| crystal | symmetry | method | bulk modulus divided by modulus of rigidity |
|---|---|---|---|
| GaNb$_3$N$_2$ | P$\bar{6}$2c, No. 190 | ML-DFT (r2SCAN) | 2.0 |